ML estimates (not first-principles results)

Calculations on amorphous Ni58Sr42 oxynitride with 12% N with ML-r2SCAN with HSE06's shift (remark: a learned potential made the glass; this method failed a lab check) yield an estimated Tauc gap of 3.38 eV.
Calculations on Si₀.₅₅P₀.₄₅O₂.₂₂₅ glass with ML-r2SCAN with HSE06's shift (remark: a learned potential made the glass; this method failed a lab check) yield an estimated Tauc gap of 7.67 eV.
With ML-r2SCAN with HSE06's shift, we obtain for B₀.₄₂Mg₀.₄₂Si₀.₁₆O₁.₃₇ glass (remark: a learned potential made the glass; this method failed a lab check) an estimated Tauc gap of 6.45 eV.
Calculations on Ge₁₇P₈₃ glass with ML-r2SCAN with HSE06's shift (remark: a learned potential made the glass; this method failed a lab check) yield an estimated Tauc gap of 1.41 eV.
With ML-r2SCAN with HSE06's shift, we obtain for Ag₂₆Ge₄₉Se₉Te₁₆ glass (remark: a learned potential made the glass; this method failed a lab check) an estimated Tauc gap of 0.28 eV.
With ML-r2SCAN with HSE06's shift, we obtain for As₃₄In₁₇Se₄₉ glass (remark: a learned potential made the glass; this method failed a lab check) an estimated Tauc gap of 1.28 eV.
Calculations on Si₀.₉₄Zr₀.₀₆OxNy glass (N/(N+O) = 0.76) with ML-r2SCAN with HSE06's shift (remark: a learned potential made the glass; this method failed a lab check) yield an estimated Tauc gap of 3.76 eV.
With ML-r2SCAN with HSE06's shift, we obtain for amorphous Zr59Fe41 oxynitride with 46% N (remark: a learned potential made the glass; this method failed a lab check) an estimated Tauc gap of 2.98 eV.
With ML-r2SCAN with HSE06's shift, we obtain for Ca₀.₈₄Al₀.₁₆O₁.₀₈ glass (remark: a learned potential made the glass; this method failed a lab check) an estimated Tauc gap of 4.59 eV.
With ML-r2SCAN with HSE06's shift, we obtain for amorphous Si74Ca26 oxynitride with 7% N (remark: a learned potential made the glass; this method failed a lab check) an estimated Tauc gap of 6.21 eV.
Calculations on La₀.₄₁Hf₀.₃₅Nb₀.₂₄O₁.₉₁₅ glass with ML-r2SCAN with HSE06's shift (remark: a learned potential made the glass; this method failed a lab check) yield an estimated Tauc gap of 4.66 eV.
With ML-r2SCAN with HSE06's shift, we obtain for Nb₀.₅₆Ti₀.₂₂Ge₀.₂₂O₂.₂₈ glass (remark: a learned potential made the glass; this method failed a lab check) an estimated Tauc gap of 4.24 eV.